| crystal | symmetry | system | functional | remark | result |
|---|---|---|---|---|---|
| orthorhombic Sc13Au3 | Amm2 | (100) face | ML-r2SCAN | - | specific surface energy 1.28 J m⁻² |
| cubic Zr6Pd16Al7 | Fm-3m | - | ML-LDA | - | incompressibility 183 GPa |
| amorphous Co63Al37 oxide | - | - | ML-r2SCAN | a learned potential made the glass | ε_s 11.5 |
| La0.5Y0.5Al0.25In0.75O3/lead hafnate, strained to GdInO3 (001) | - | - | an ML model of a dielectric-dependent hybrid+SOC | this method failed a lab check | electron barrier from the first layer into the second layer -1.14 eV |
| triclinic Li4Zr3Pd2Se4S8 | P-1 | neutral S vacancy, S-rich | ML-r2SCAN | - | ΔE_f 1.31 eV |
| F-43m BeSe(110) on P4/nmm NdOBr(001) | - | - | ML-r²SCAN+rVV10 with HSE06 band edges | 4f levels left out | hole barrier from the film into the substrate 1.36 eV |
| Sm4Sc2WO12 | P-1 | - | ML-r2SCAN | - | average electron effective mass 3.9 m_e |
| monoclinic Zn2Ge2As3P | C2 | - | ML-r2SCAN | - | electronic contribution to the dielectric constant from r2SCAN 12.6 |
| triclinic Sr3Al3Cu3SnS10 | P-1 | Cu_Al + Al_Cu antisite pair, charge: 0 | ML-r2SCAN | - | site-exchange energy for two neighboring atoms 1.23 eV |
| GaGeAsTe glass (atomic ratio Ga:Ge:As:Te = 8:10:40:42) | - | - | ML-HSE06 | a learned potential made the glass | predicted bandgap without tail states 1.44 eV |
| C2/m BiS2(10-1) on Ama2 Sr2SnS4(100) | - | - | ML-r²SCAN+rVV10 with HSE06 band edges | - | hole barrier from the film into the substrate 0.94 eV |
| rhombohedral LiYS2 | R-3m | - | ML-r2SCAN | - | hole eff. mass 0.98 m_e |
| β-Al0.75In0.25GaO3/β-Al0.75In0.5Ga0.75O3, strained to β-Al0.5In0.5GaO3 (−201) | - | - | an ML model of a dielectric-dependent hybrid+SOC | this method failed a lab check | electron barrier from the first layer into the second layer -0.18 eV |
| Ta–Ge–Hf–O glass (22 at.% Ta, 3.9 at.% Ge, 3.9 at.% Hf and 70.3 at.% O) | - | - | ML-r²SCAN+rVV10 | a learned potential made the glass | energy of formation from the elements -2.95 eV atom⁻¹ |
| monoclinic Cd3InSbCN6 | P21/m | (010) face | ML-r²SCAN+rVV10 | - | IP 4.68 eV |
| triclinic CsRa2AmCl11 | P-1 | - | ML-r²SCAN+rVV10 | - | average electron effective mass 17.3 m_e |
| a-Y0.8Nb0.2O1.7 on single-layer molybdenum disulfide | - | - | ML-r²SCAN with hybrid band edges | a learned potential made the glass; this method failed a lab check | electron barrier from the semiconductor into the insulator 2.91 eV |
| indium(101) coating on Si-terminated W5Si3-type pentatungsten trisilicide (110) | - | - | ML-r²SCAN+rVV10 | this method failed a lab check | work of separation W_sep 1.52 J m⁻² |
| Ca6HfO8 | Fm-3m | Li on Ca's site | ML-HSE06 | further charges may be stable | trap level E_t − E_v (+/0) 0.49 eV |
| trigonal Rb2ScBiO4 | P-3m1 | - | ML-r2SCAN | - | hole eff. mass 1.86 m_e |
| triclinic Sr2Nb2O7 | P-1 | - | ML-r2SCAN | - | modulus of rigidity 26.8 GPa |
| hexagonal U3Nb2In2N6 | P63/mmc | - | ML-PBEsol | - | bulk resistivity at room temperature 88 uOhm cm |
| Si–Mg–La–O–N glass (20.7 at.% Si, 16.1 at.% Mg, 4.5 at.% La, 47.5 at.% O and 11.1 at.% N) | - | - | ML-r2SCAN | a learned potential made the glass | form. energy -2.64 eV atom⁻¹ |
| AlAs0.8125Sb0.1875/In0.4375Ga0.5625As, strained to InP (001) | - | - | ML-HSE06+SOC | this method failed a lab check | electron barrier from the first layer into the second layer -0.64 eV |